Machine-learning estimates, not calculations

Formula & Method & Remark & Result \\
\hline
Pm-3m HoTl(100) on Fm-3m NaBr(100) & ML-predicted r2SCAN+rVV10 & this method failed a lab check: work of separation & separation work 0.54 J/m^2 \\
OsB$_2$(210)–Co(0001) interface & ML-predicted r2SCAN+rVV10 & this method has passed no lab check, and failed one on pairs that react & ideal work of separation (W$_{sep}$) 3.68 J/m^2 \\
P63/mmc Er(0001) on Fdd2 Ba3P4(100) & ML-predicted r2SCAN+rVV10 & this method failed a lab check: work of separation & separation work 2.23 J/m^2 \\
C2/m Pt3Si(110) on P-3m1 MgO2H2(0001) & ML-predicted r2SCAN+rVV10 & this method failed a lab check: work of separation & separation work 0.5 J/m^2 \\
hexagonal ZrNi$_3$(10$\bar{1}$0)/orthorhombic Pd$_7$Se$_4$(100) interface & ML-predicted r2SCAN+rVV10 & - & separation work 3.39 J/m^2 \\
P63/mmc Er(0001) on F-43m GaP(110) & ML-predicted r2SCAN+rVV10 & this method failed a lab check: work of separation & separation work 2.65 J/m^2 \\
hexagonal ZrNi$_3$(10$\bar{1}$0)/rhombohedral NiS(11$\bar{2}$0) interface & ML-predicted r2SCAN+rVV10 & - & separation work 3 J/m^2 \\
cubic ScAl$_3$(100)/hexagonal MoC(10$\bar{1}$0) interface & ML-predicted r2SCAN+rVV10 & - & separation work 4.36 J/m^2 \\
hexagonal SrAgP(10$\bar{1}$4)/cubic PbSe(100) interface & ML-predicted r2SCAN+rVV10 & - & separation work 1.02 J/m^2 \\
L12 ScRh$_3$(111)/cubic TaIr$_3$(100) interface & ML-predicted r2SCAN+rVV10 & - & separation work 5.31 J/m^2 \\
tetragonal GeO$_2$(100)/spinel ZnRh$_2$O$_4$(100) interface & ML-predicted r2SCAN+rVV10 & - & separation work 1.3 J/m^2 \\
cubic HfRu(111)/hexagonal Sc$_5$Si$_3$(0001) interface & ML-predicted r2SCAN+rVV10 & - & separation work 4.65 J/m^2 \\